formula; space group; theory; G [GPa]
hexagonal La3WO6Cl3; P63/m, no. 176; ML-r2SCAN; 51
monoclinic Ca2Cd2Te3Se; C2, no. 5; ML-r²SCAN+rVV10; 6.0
rhombohedral Ag5InGa2; R-3m, no. 166; ML-r2SCAN; 15.4
tetragonal CaRhGeSi2; I4mm, no. 107; ML-r2SCAN; 39.2
hexagonal SrAc2Al2TiO9; P63/mmc, no. 194; ML-r2SCAN; 116
triclinic Co3Cr2Ti(PO4)6; P1, no. 1; ML-r²SCAN+U; 54
orthorhombic rhodium monophosphide; Pnma, no. 62; ML-r2SCAN; 81
orthorhombic YTaCo2Sb2; Pmn21, no. 31; ML-r²SCAN+rVV10; 82